Machine-learning estimates, not calculations

ML-HSE06 run on wurtzite GaN, complex of calcium at a gallium site and a nitrogen atom at an interstitial site (remark: shallow levels aren't counted) finished: 0/-1 thermodynamic level (from VBM) = 2.48 eV